Surrogate-model predictions

{"compound": "tetragonal stannous oxide", "system": "vacancy-Fe pair (VO–FeSn)", "method": "ML-estimated HSE06", "remark": "shallow levels aren't counted", "transition level above valence band (+2/+1) [eV]": 0.25}
{"compound": "cubic calcium difluoride", "space_group": "Fm-3m, cubic", "system": "Na-As pair (NaCa–AsCa)", "method": "surrogate HSE06", "binding energy (positive if they attract) (As_Ca(-3) + Na_Ca(-1) → As_Ca–Na_Ca(-4)) [eV]": -0.89}
{"compound": "monoclinic HfO2", "space_group": "P21/c", "system": "C on O's site next to interstitial Fe", "method": "ML-HSE06", "remark": "shallow levels aren't counted", "transition level above valence band (-1/-2) [eV]": 4.45}
{"compound": "wurtzite aluminium nitride", "space_group": "P63mc, hexagonal", "system": "O-Fe pair (ON–FeAl)", "method": "ML-predicted HSE06", "remark": "shallow levels aren't counted", "transition level below conduction band (0/-2) [eV]": 0.18}
{"compound": "β-Ga2O3", "space_group": "C2/m", "system": "interstitial Ga next to interstitial O", "method": "surrogate HSE06", "binding energy (positive if they attract) (Ga_i(+3) + O_i(0) → Ga_i–O_i(+3)) [eV]": 0.46}
{"compound": "diamond cubic elemental silicon", "system": "Sn-F pair (SnSi–FSi)", "method": "estimated HSE06", "remark": "shallow levels aren't counted", "transition level above valence band (+3/+2) [eV]": 0.07}
{"compound": "anatase titania", "system": "Cr-Ga pair (Cr(i)–Ga(O))", "method": "ML-estimated HSE06", "binding energy (positive if they attract) (Fermi level at mid-gap) [eV]": -0.96}
{"compound": "wurtzite gallium(III) nitride", "space_group": "P63mc, hexagonal", "system": "Cu-Sc pair (Cu(i)–Sc(Ga))", "method": "estimated HSE06", "binding energy (positive if they attract) (Sc_Ga(0) + Cu_i(-1) → Sc_Ga–Cu_i(-1)) [eV]": 0.45}
{"compound": "rutile germanium oxide", "system": "C-Ta pair (C(i)–Ta(Ge))", "method": "ML-predicted HSE06", "binding energy (positive if they attract) (Fermi level at the valence band's top) [eV]": -1.35}
{"compound": "α-quartz silicon dioxide", "system": "K-Br pair (KSi–BrO)", "method": "ML-HSE06", "binding energy (positive if they attract) (between neutral defects) [eV]": 7.87}
{"compound": "beta-trisilicon tetranitride", "system": "Zr-Sr pair (ZrSi–SrSi)", "method": "surrogate HSE06", "binding energy (positive if they attract) (Fermi level at the valence band's top) [eV]": 0.48}
{"compound": "InGaZnO4", "space_group": "P2/m", "system": "Nb on Ga's site next to interstitial Co, an ordered alloy", "method": "estimated HSE06", "binding energy (positive if they attract) (Nb_Ga(+2) + Co_i(+1) + 2 e⁻ → Nb_Ga–Co_i(+1)) [eV]": -0.46}